According to ML-r2SCAN, Mg₇Zn₅ (space group P6₃cm, no. 185) has a volume of 18.4 Å^3/atom.